Estimates, from a fitted model

Columns: ML-estimated electron affinity [eV]; ML-estimated enthalpy of formation from the elements [eV atom⁻¹]
I2O7 is 6.25, -0.14
In0.09La0.91N is 2.11, -1.46
CH5GaI3N2 (Amm2, #38) is 3.36, -0.38
TaSnH5N2O3 is 2.59, -1.08
Ag0.8Tl0.2InSe2 is 4.59, -0.48
Pr0.9Tb0.1N0.94 (Fm-3m, #225) is 2.82, -1.62
CaCe2Pr2ZnS9 is 3.79, -2.17
CH6NPdF3 (Pm-3m, #221) is 3.47, -0.93
CH5N2SiCl3 is 2.27, -0.66
P2GeH16C6S2 is 2.39, -0.09
Sr11Sn3C2N6 is 1.58, -0.72
Nb1.94V0.06O5 is 4.49, -2.80
Lu2Se3 is 3.22, -2.02
RbSiBiTe4 is 3.45, -0.43
NaPr2Ag3Te5 (Cmcm, #63) is 3.75, -0.98
CsNi is 1.88, 0.13
Ba4AgNi6F21 is 3.12, -2.94
WI4 is 4.43, -0.18
(NH4)2CuCl2I2 is 3.77, -0.50
GeO is 3.72, -1.41
Be2Zn3TeSe4 is 3.16, -0.81
Ir2Se3 is 4.65, -0.37
Hg3P2 is 3.72, 0.01
CdCu8Ge4S13 is 4.35, -0.43